ThFe5P3 (R3m)
functional: ML-DFT (r2SCAN)
ρ(300 K): 111 uOhm cm

SrTeO3 (P21/m), O-site vacancy (VO)
functional: ML-r2SCAN with HSE06 band edges
remark: further charges may be stable
(0/-) charge transition level above the VBM: 3.5 eV

Li4MoFe8 (I4/m)
functional: ML-DFT (r2SCAN)
estimated band gap: 0.0 eV

a-(MgO)0.616(Al2O3)0.258(TiO2)0.075(SiO2)0.05
functional: an ML model of a learned potential
mass per unit volume: 2.9 g/cm³

CuBe4CoO6 (R3m)
functional: ML-r2SCAN+U
K_0: 218 GPa

a-(Al2O3)0.379(SiO2)0.429(TiO2)0.143(Y2O3)0.05
functional: ML-DFT (r2SCAN)
remark: a learned potential made the glass
energy of formation (E_form): -3.1 eV/atom

TlCrH2Cl8 (P-1)
functional: ML-r2SCAN+rVV10
electron effective mass: 4 mₑ

Zr4Co7Ni4Ru (Imm2)
functional: ML-DFT (r2SCAN)
estimated band gap: 0.0 eV

TiO2(110) (Fm-3m), from the bulk band edges
functional: ML-DFT (r2SCAN)
valence band maximum below the vacuum level: 6.7 eV

CaSnO3/Ba0.5Pb0.5Hf0.25Ti0.75O3 heterojunction (substrate: K0.5Ag0.5Ta0.5Nb0.5O3(001))
functional: an ML model of a dielectric-dependent hybrid + SOC
remark: this method failed a lab check
valence band offset of the first layer with respect to the second layer: -1.5 eV

CdMnHf2O7 (Cmcm), temperature: 300
functional: ML-DFT (r2SCAN)
κ_L (avg., isotopically pure, 300 K, r2SCAN-BTE): 4 W/mK

Pb3O2(OH)2 (I-4)
functional: ML-DFT (r2SCAN)
estimated band gap: 2.8 eV

RbTlPuF6 (Cmm2)
functional: ML-GW (G₀W₀@r2SCAN)
estimated band gap: 4.5 eV

Tc3Si/amorphous HfO2 stack, with 4.5 interfacial O atoms per nm²
functional: ML-DFT (r2SCAN)
remark: a learned potential made the glass; this method failed a lab check
EWF: 4.7 eV

CsLiSeO3·2H2O (Cm)
functional: ML-DFT (r2SCAN)
static dielectric constant κ: 6.2

a-(SnO2)0.684(Ga2O3)0.171(In2O3)0.145
functional: ML-DFT (r2SCAN)
remark: a learned potential made the glass
static relative permittivity: 14